# A fitted model's guesses for materials that may not exist

We ran ML-r²SCAN on AuTi4SiN2 (No. 187) and found that its cohesive energy per atom with spin-orbit coupling (SOC) is 5.83 eV per atom.
When OsMnBiS3 (No. 19) is calculated with ML-r²SCAN, the frequency ω of the strongest infrared-active mode is 292 cm-1.
We ran ML-r2SCAN shifted to the HSE06 gap on KNH2 (No. 70) and found that its direct-transition absorption onset at α = 1 × 10⁴ cm⁻¹ is 3.47 eV.
We ran ML-r²SCAN on Ca2CuSe3 (No. 193) and found that its transverse elastic wave velocity v_t is 2.10 km/s.
We ran ML-r²SCAN on a neutral Ac monovacancy in SmAc3O6 (No. 206) (in the actinium-rich limit) (remark: 4f moments left out) and found that its change in net magnetic moment is 1.08 μ_B.
When Ba6As3P3Ru2 (No. 62) is calculated with ML-r²SCAN, the universal elastic anisotropy index is 0.38.
When Cs3BiO3 (P213) is calculated with ML-r²SCAN, the mean sound velocity v_m is 1.35 km/s.
We ran ML-r²SCAN on CrPd9Sb2 (P4/mmm) and found that its largest spin magnetic moment in an atom-centered sphere is 3.59 μ_B.
When La4GeSbTe2 (No. 10) is calculated with ML-r2SCAN+rVV10, the C13 is 44 GPa.
When benjaminite (Bi7Ag3S12) is calculated with ML-r2SCAN+rVV10 and r2SCAN, the electron polaron coupling constant α is 0.93.
We ran ML-r2SCAN+U on TaTiMg2O6 (No. 146) (absolute temperature 300 K) and found that its median free path ℓ of the phonons that carry heat is 56 nm.
We ran ML-r2SCAN+rVV10 on Dy3BiSe6 (No. 11) and found that its maximum phonon frequency is 215 cm-1.